Properties predicted by machine learning for materials that may not exist (not simulated directly)

HfZr2Ti3SiO14 (P222)
functional: ML-DFT (r2SCAN)
static dielectric constant: 33.8

Rb6ScV3Cr2SbO17 (Cm)
functional: ML-r2SCAN+U and HSE06
static dielectric constant: 10.1

C14H8O4 (P21/c)
functional: ML-r2SCAN and r2SCAN+rVV10
static dielectric constant: 4.57

Zn8Te2Se5S (P1)
functional: ML-r2SCANh
static dielectric constant: 9.4